Estimates from a network trained on simulations for possibly hypothetical materials.

ML-r2SCAN predicts that Au in Pt at 800 K has a free energy of segregation to grain boundaries of -0.15 eV.
ML-r2SCAN+rVV10 gives the Al(111)–orthorhombic perovskite-type SrHfO3(001) interface (remark: this method failed a lab check) a work of separation of 1.28 J/m².